Properties predicted by machine learning for possibly hypothetical materials:

We ran ML-r²SCAN+rVV10 on a film of hexagonal BaAgSb(101̄0) on rhombohedral NaInSe₂(011̄2) (remark: this method failed a lab check) and found that its work of separation is 0.52 J/m².